Machine-learning estimates, not calculations

orthorhombic hafnium(IV) oxide (HfO₂) in Pca2₁, complex formed by a substitutional Mn impurity at the Hf site and interstitial Fe
functional: ML-predicted HSE06
remark: shallow levels aren't counted
transition level (3-/5-) above E_v: 5.84 eV

4H-carborundum in P6₃mc, complex formed by a substitutional Sn impurity at the C site and interstitial H
functional: ML-estimated HSE06
E_bind (neutral defects, energy cost of separating the pair): 0.65 eV